Calculated results with some random noise added

Task: estimate the approximate HSE06 result for the complex formed by N incorporated on the O sublattice and Al incorporated on the Hf sublattice in polar orthorhombic hafnia (Pca21, No. 29).
Answer: E_bind (neutral pair from neutral constituents, isolated defects minus complex) 1.5 eV

Task: estimate the approximate HSE06 result for the complex formed by S incorporated on the O sublattice and C incorporated on the O sublattice in low quartz (silicon dioxide) (remark: C_O–S_O(+3) may not be converged; S_O(+2) may not be converged; the host may rearrange around S_O(+2)).
Answer: E_bind (p-type limit, E_F = E_v, isolated defects minus complex) 1 eV